Estimates from a network trained on simulations for real and hypothetical materials

crystal  symmetry  method  estimated electronic band gap [eV]
Sr(PO3)2  P4_2/nmc  ML-hybrid DFT (HSE06)  7.16